Neural-network predictions (not simulated directly).

[ML-r²SCAN and PBEsol+U] copper manganese tin sulfide [Pmn2₁, No. 31]: band strength A of the most intense IR absorption = 325 km/mol